Learned estimates of DFT results

Within ML-r2SCAN, the La-Pd-Ga compound LaPd₃Ga₂ (Cmcm) is found to have a minimum Drude plasma frequency over polarization directions of 2.9 eV.

Within ML-r2SCAN+rVV10, the Ba-Ag-In compound BaAgIn (Pnma) is found to have an electronic DOS g(E_F) of 0.34 per eV per atom.

the rubidium manganese sulfide Rb₂Mn₃S₄ (Ibam) was studied in ML-r2SCAN, where its zero-point energy correction equals 32 meV per atom.

the cesium calcium protactinium oxide Cs₃Ca₂PaO₆ (C2/m) was studied in ML-r2SCAN+rVV10 shifted to the HSE06 gap, where its birefringence (λ = 589 nm) equals 0.03.